Estimates, from a fitted model

For each compound: ML-estimated average atomic volume [Å³ per atom]; ML-estimated compression modulus [gigapascals]
Rh$_3$Si is 13.26 251
K5Rb2NdF10 is 19.90 30.1
AlI$_4$Rb is 44.8 9.1
Ca$_3$In$_2$GaN$_5$ is 14.82 111
EuGeMn is 22.7 49.5
AgGaS4Si is 21.4 45.2
Ce$_2$MgSc$_2$Ru$_2$Au is 21.6 82
K$_2$Zn$_2$P$_3$H$_3$O$_{12}$ is 12.03 38.0